Estimated by a model fitted to DFT

compound & space group & case & theory & remark & result \\
\hline
Si & - & Cr_i migration, net charge 0 & ML-estimated r2SCAN meta-GGA & - & migration barrier 1.02 eV \\
m-HfO2 & - & complex of a Hf vacancy and the O self-interstitial (V_Hf–O_i) & ML-HSE06 hybrid DFT & - & pair binding energy (V_Hf (q = -4) + O_i (q = 0) ⇌ (V_Hf–O_i) (q = -4), positive means attraction) 1.27 eV \\
β-Si3N4 & No. 176 & complex of Si-site Na and Mn at an interstitial site (Na_Si–Mn_i) & ML-predicted HSE06 hybrid DFT & shallow levels aren't counted & (+1/+2) level relative to the valence band maximum 0.81 eV \\
4H-SiC & - & complex of Si-site Sc and Ni at an interstitial site (Sc_Si–Ni_i) & surrogate HSE06 hybrid DFT & - & pair binding energy (n-type limit, EF = Ec, positive means attraction) 0.35 eV \\
cubic BAs & F-43m & Ga on B's site next to W on B's site & estimated HSE06 hybrid DFT & - & pair binding energy (Ga_B (q = 0) + W_B (q = 0) ⇌ (Ga_B–W_B) (q = 0), positive means attraction) 0.07 eV \\
rutile SnO2 & - & Cu_i migration, triply positive & ML-predicted r2SCAN meta-GGA & - & migration barrier 0.54 eV \\
beta-Ga2O3 & C2/m & In on Ga's site next to P on O's site & ML-estimated HSE06 hybrid DFT & - & pair binding energy (Fermi level at the host's own trapped hole's level, positive means attraction) -0.28 eV \\
zinc-blende BN & - & complex of B-site Sc and Co at an interstitial site (Sc_B–Co_i) & ML-predicted HSE06 hybrid DFT & - & pair binding energy (EF = Ev + Eg/2, positive means attraction) 0.42 eV \\
alpha-quartz GeO2 & - & complex of Ge-site Ag and Cr at an interstitial site (Ag_Ge–Cr_i) & ML-estimated HSE06 hybrid DFT & - & pair binding energy (neutral defects, positive means attraction) 6.78 eV \\
AlN & - & complex of Al-site Sn and Al-site Zn (Sn_Al–Zn_Al) & ML-HSE06 hybrid DFT & shallow levels aren't counted & (-2/0) level relative to the valence band maximum 4.97 eV \\
wurtzite GaN & P63mc & Re on Ga's site next to interstitial Li & estimated HSE06 hybrid DFT & - & pair binding energy (Re_Ga (q = +2) + Li_i (q = +1) ⇌ (Re_Ga–Li_i) (q = +3), positive means attraction) -0.87 eV \\
cubic CaF2 & - & complex of Ca-site Si and Co at an interstitial site (Si_Ca–Co_i) & ML-HSE06 hybrid DFT & shallow levels aren't counted & (-1/0) level relative to the valence band maximum 7.72 eV \\
cubic In2O3 & - & complex of In-site Mg and O-site Te (Mg_In–Te_O) & estimated HSE06 hybrid DFT & - & pair binding energy (neutral defects, positive means attraction) 1.44 eV \\
monoclinic ZrO2 & - & complex of Zr-site Sr and Ni at an interstitial site (Sr_Zr–Ni_i) & estimated HSE06 hybrid DFT & - & pair binding energy (Sr_Zr (q = -2) + Ni_i (q = +1) ⇌ (Sr_Zr–Ni_i) (q = -1), positive means attraction) 0.76 eV \\
2H-WSe2 & - & complex of W-site Ag and H at an interstitial site (Ag_W–H_i) & ML-estimated HSE06 hybrid DFT & shallow levels aren't counted & (0/+1) level relative to the valence band maximum 0.01 eV \\
theta-Al2O3 & C2/m & N on O's site next to Y on Al's site & surrogate HSE06 hybrid DFT & shallow levels aren't counted & (+3/+4) level relative to the valence band maximum 0.05 eV \\